Estimated by a model fitted to DFT

When CuAu(101) on NaTaO3(001) (orthorhombic perovskite structure) is calculated with estimated r²SCAN+rVV10 (remark: this method failed a lab check: a work of adhesion's change between two substrates), the ideal work of separation is 0.7 J m-2.